Estimates, from a fitted model

For each compound: ML-estimated band-gap energy [electronvolts]; ML-estimated θ_D [kelvin]
GaLaO2S: 3.20 383
Rb0.2K0.8GeAsS5: 2.50 221
Nd6Se17Si4: 1.93 231
Br6Ni4Se: 1.82 182
Cu2Zn0.72Cd0.28SnS4: 1.45 295
BaZrN1.9O0.1: 1.98 317
KBi3Se5: 0.48 161
Ag0.4Tl1.6Se: 0.52 120
C2.1Ca0.9N8: 4.48 379
GaGd4SbTe9: 0.64 191
BaCo2O3S: 1.46 301
As0.04BrOV0.96: 1.90 237
SrS0.85Se0.15: 4.03 310
BeSnAs1.94P0.06: 1.18 347
MgAlIn0.94Ga0.06Te4: 1.89 187
MgSb1.9Nb0.1O6: 3.90 607
PRbS4Sn: 2.64 187
Li1.9Na0.1CO3: 7.02 526
Ba0.99Nd0.01TiO3: 3.23 416
Rb4Se14Te3: 1.62 147
Cs2O7SrTa2: 3.84 327
Ge0.1Pb0.94Se0.9S0.06: 0.29 170
Gd13K9O24: 5.17 351
Co3O8Ta2: 2.84 418
As2O7Sr2: 4.81 373
Cu2ZnSn0.17Ge0.83Te4: 0.78 226
Y2Zn2SiO7: 5.12 494
SbBr: 1.12 134
HfO6PbSr2: 2.96 397
Mg0.99In0.01Se: 4.59 366
GaHS2: 3.92 306
Ag6O20Re4W3: 1.91 238